Estimates, from a fitted model

compound | ML-estimated high-frequency dielectric constant
Nb4GeO8 | 8.9
CoGaLa2O6 | 5.0
Na0.95K0.05F | 1.73
HgCd4S5 | 5.7
PbBr0.1I1.9 [#164] | 7.0
Ga2Sr3O5Te | 4.44
La0.28In0.04Ga0.68N0.96Sb0.04 [#186] | 6.4
Pb0.85Sr0.15F4 | 2.43
C0.85B0.15S [P63/mmc] | 4.11
Mo3ZnK4O12 | 2.96
Br2O5 | 3.78
Au2CuF8 | 2.87
Ru14O24Se | 12.0
NI3 | 7.1
TmNa3BP3 | 6.5
GaZn2NbN4 | 5.9